Estimated by a model fitted to DFT

ML-estimated HSE06 gives a defect pair of a Sn atom occupying a C lattice site and a Be atom occupying a Si lattice site in 4H-SiC [P63mc] (remark: shallow levels aren't counted) an acceptor ionization energy (0/−) of 1.61 eV. surrogate HSE06 predicts that a defect pair of a Zn atom occupying a Hf lattice site and a N atom occupying an O lattice site in Hf1 O4 Zr1 [Pc] (alloy with ordered site occupancy) (remark: shallow levels aren't counted) has an E(3+/2+) - E_VBM of 1.57 eV. ML-HSE06 gives a defect pair of a K atom occupying a Hf lattice site and a Br atom occupying an O lattice site in ferroelectric orthorhombic HfO2 (remark: shallow levels aren't counted) an E(2+/0) - E_VBM of 0.99 eV. ML-estimated HSE06 gives a defect pair of a F interstitial defect and a Se atom occupying a N lattice site in hexagonal GaN (remark: shallow levels aren't counted) an E(2+/0) - E_VBM of 0.23 eV. surrogate HSE06 gives a defect pair of a vanadium interstitial defect and an O atom occupying a N lattice site in wurtzite AlN (remark: shallow levels aren't counted) an acceptor ionization energy (0/−) of 5.1 eV. surrogate HSE06 predicts that Al on In's site next to Be on Zn's site in InGaZnO4 [P2/m] (an ordered alloy) (remark: shallow levels aren't counted) has an E(+/0) - E_VBM of 0.39 eV. estimated HSE06 gives a defect pair of a S atom occupying an O lattice site and a Ca atom occupying a Zr lattice site in m-ZrO2 (remark: shallow levels aren't counted) an E(4+/2+) - E_VBM of 1.44 eV. ML-predicted HSE06 gives Li on Ga's site next to a vacancy of Ga in beta-Ga2O3 [C2/m] (remark: shallow levels aren't counted) an E(2−/3−) - E_VBM of 2.31 eV.